Mg4NbBi2Se6F7 in C2 / ML-r2SCAN + SOC / conduction spin splitting 54.9 meV
orthorhombic Hf2CaN3 in Fddd / ML-r2SCAN / highest plasma frequency 4.90 eV